Surrogate-model predictions for materials that may not exist (not calculations)

According to ML-r2SCAN, Ag and Ti on each other's sites in Ti3Ag4 in I4/mmm (charge: 0) has an energy to exchange two nearby atoms of 1.37 eV.